Machine-learning estimates, not calculations

{"compound": "ScAl₃(100) [Pm-3m]/MnAs(10-10) [P6₃/mmc]", "method": "ML-estimated r²SCAN+rVV10", "ideal work of separation (W_sep) [J/m^2]": 1.75}
{"compound": "TiB₂(0001) [P6/mmm]/Ba₃Nb₂O₈(01-12) [R-3m]", "method": "ML-estimated r²SCAN+rVV10", "remark": "this method failed a lab check: work of separation", "ideal work of separation (W_sep) [J/m^2]": 1.75}
{"compound": "ZnGeN₂(010) [Pna2₁]/ZnSnF₆(01-12) [R-3]", "method": "ML-estimated r²SCAN+rVV10", "ideal work of separation (W_sep) [J/m^2]": 1.13}
{"compound": "CuS(0001) [P6₃/mmc]/AgScO₂(0001) [R-3m]", "method": "ML-estimated r²SCAN+rVV10", "remark": "this method failed a lab check: work of separation", "ideal work of separation (W_sep) [J/m^2]": 1.32}